These calculated values have been blurred a little, so none is exact.

System: the Hᵢ-Ga_Al associate in theta-Al₂O₃ (C2/m); functional: approximate HSE06 hybrid DFT; E_b for neutral defects (positive means attraction): about -0.04 eV.
Applied to the C_N-Al_Si associate in sinoite (Si₂N₂O), approximate HSE06 hybrid DFT gives the E_b for neutral defects (positive means attraction) as about 0.41 eV.
With the approximate HSE06 hybrid DFT functional, the E_b for neutral defects (positive means attraction) for the Cl_S-Cl_S associate in 2H-WS₂ (P6₃/mmc) works out to 0.3 eV.
The approximate HSE06 hybrid DFT functional places the E_b for neutral defects (positive means attraction) for F on O's site next to F on O's site in rutile SnO2 (P42/mnm) at -0.26 eV.
Evaluating the E_b for neutral defects (positive means attraction) for a vacancy of N next to interstitial H in Si2N2O (Cmc21) (remark: v_N–H_i(0) can rearrange into a lower defect; v_N–H_i can rearrange into a lower defect; v_N(0) can rearrange into a lower defect; v_N can rearrange into a lower defect) with approximate HSE06 hybrid DFT gives 3.5 eV.
Using approximate HSE06 hybrid DFT, we find that the E_b for neutral defects (positive means attraction) for Si on Sb's site next to a vacancy of Ga in zinc-blende GaSb (F-43m) (remark: Si_Sb–v_Ga can rearrange into a lower defect) is about -0.39 eV.
The entry for the Ga_Sb-Ga_Sb associate in GaSb (remark: Ga_Sb(0) may not be converged) records the approximate HSE06 hybrid DFT E_b for neutral defects (positive means attraction) as -0.20 eV.
For Y on Al's site next to interstitial O in alpha-Al2O3 (R-3c), the E_b for neutral defects (positive means attraction) at the approximate HSE06 hybrid DFT level of theory is about 0.7 eV.
Within the approximate HSE06 hybrid DFT approximation, the E_b for neutral defects (positive means attraction) for the P_Si-C_Si associate in alpha-quartz SiO₂ (P3₂21) takes the value about 1.10 eV.
Based on approximate HSE06 hybrid DFT, the E_b for neutral defects (positive means attraction) for a vacancy of O next to a vacancy of Y in cubic Y2O3 (Ia-3) is estimated at about 6.27 eV.
In the approximate HSE06 hybrid DFT description of the Be_C-Be_C associate in diamond (C), the E_b for neutral defects (positive means attraction) is 3.11 eV.
For reference, the approximate HSE06 hybrid DFT E_b for neutral defects (positive means attraction) for the V_As-Si_Ga associate in GaAs (remark: Si_Ga–v_As can rearrange into a lower defect; v_As can rearrange into a lower defect) is 0.83 eV.
For reference, the approximate HSE06 hybrid DFT E_b for neutral defects (positive means attraction) for Cl on S's site next to a vacancy of Mo in 2H-MoS2 (P63/mmc) is about 2.8 eV.
Q: What is the approximate HSE06 hybrid DFT E_b for neutral defects (positive means attraction) for Sb on Sn's site next to Ta on Sn's site in rutile SnO2 (P42/mnm)? A: -1.02 eV.
